At the ML-r2SCAN+rVV10 level, amorphous In73Hf15Ti12 oxide (remark: a learned potential made the glass) shows an energy of formation ΔE$_{f}$ of -2.3 eV atom⁻¹.